| compound | space group | case | functional | E<sub>vac</sub> − E<sub>F</sub> [eV] |
|---|---|---|---|---|
| rhombohedral Zr<sub>3</sub>Al<sub>4</sub>C<sub>6</sub> | #166 | (10-14) surface | ML-r2SCAN | 4.15 |